Neither calculated nor measured, every value below is a machine-learned model's estimate of what the named method would find. Some random noise has been added.

Estimated dopant segregation energy (positive if the dopant prefers the semiconductor interior to every interface site) for one Ag atom in an interstitial position at the plane of contact between Zn and Si(111) (remark: an idealized interface) (surrogate r2SCAN): -1.9 eV.
With exchange and correlation described by surrogate r2SCAN, the segregation energy for a single P atom replacing Si where BaSi6 meets Si(001) (remark: an idealized interface) is -0.9 eV.
In this work, the segregation energy (dopant energy at the best interface site minus that inside the semiconductor) for Cl at an interstitial site sitting between the PtZn film and the Si(001) surface (remark: an idealized interface) at the surrogate r2SCAN level is about -2.8 eV.
Next is a single As atom replacing Si at the interface that SiGe(001) forms with HfSi2 (remark: an idealized interface), where surrogate r2SCAN puts the interface segregation energy (lowest-energy interface site minus semiconductor bulk site) at -2.0 eV.
Using surrogate r2SCAN, we find that the dopant segregation energy (positive if the dopant prefers the semiconductor interior to every interface site) for one Pt atom in an interstitial position at the Si(001) face beneath a layer of Cu2As (remark: an idealized interface) is -1.17 eV.
The surrogate r2SCAN data give the interface segregation energy (referenced to the dopant inside the semiconductor, negative if the best interface site attracts it) for one Bi atom in place of a host Si atom at an interface site in the NiSi/SiGe(110) stack (remark: an idealized interface) as -0.5 eV.
Modelling substitutional C on the Ge site placed at the ZrGe2 (C49)-on-Ge(001) interface (remark: an idealized interface) with surrogate r2SCAN, one finds that the segregation energy (final minus initial energy as the dopant leaves the semiconductor interior for the best interface site) is -0.35 eV.
At the surrogate r2SCAN level, the interfacial dopant segregation energy for Nb at an interstitial site sitting between the YRh film and the Si(111) surface (remark: an idealized interface) is about -2.5 eV.
Evaluating the segregation energy (negative when the best interface site is more stable than a site inside the semiconductor) for the N-on-Si substitution at the boundary between SiGe(110) and a film of IrSi (remark: an idealized interface) with surrogate r2SCAN gives -1.7 eV.
If you need the segregation energy (energy change on moving the dopant from inside the semiconductor to its most stable interface site) for B on the Ge sublattice sitting between the In film and the Ge(111) surface (remark: an idealized interface), surrogate r2SCAN gives 0.0 eV.
The surrogate r2SCAN prediction for the dopant segregation energy (positive if the dopant prefers the semiconductor interior to every interface site) of interstitial Mo at the junction of NbB2 and Si(110) (remark: an idealized interface) is -1.7 eV.
The energy of segregation (dopant at the optimal interface site minus dopant in the semiconductor) that surrogate r2SCAN assigns to a substitutional B atom at the interface of Si(001) with an overlayer of amorphous SiO1.22N0.52 (remark: an idealized interface; a learned potential made the glass) is -0.2 eV.
